compound & functional & remark & formation energy [eV/atom] \\
\hline
non-crystalline LaSiAlO$_{x}$ (La:Si:Al = 49:35:16) & ML-r2SCAN meta-GGA & a learned potential made the glass & -3.40 \\
non-crystalline LaSiO$_{x}$ (La:Si = 53:47) & ML-r2SCAN meta-GGA & a learned potential made the glass & -3.39 \\
non-crystalline Si-Sc-Ti-O-N (cation ratio Si:Sc:Ti = 56:33:11, N/(N+O) = 0.23) & ML-r2SCAN meta-GGA & a learned potential made the glass & -2.70 \\
amorphous As16S84 & ML-r²SCAN+D3 & a learned potential made the glass & 0.02 \\
amorphous Si64Sc22La14 oxynitride with 37% N & ML-r2SCAN meta-GGA & a learned potential made the glass & -2.46 \\
non-crystalline Si-Sr-O-N (cation ratio Si:Sr = 88:12, N/(N+O) = 0.37) & ML-r2SCAN meta-GGA & a learned potential made the glass & -2.20 \\
non-crystalline Sc-Si-Mg-O-N (cation ratio Sc:Si:Mg = 48:39:13, N/(N+O) = 0.23) & ML-r2SCAN meta-GGA & a learned potential made the glass & -2.81 \\
amorphous Sb59Al36Sc5 oxynitride with 33% N & ML-r2SCAN meta-GGA & a learned potential made the glass & -1.67 \\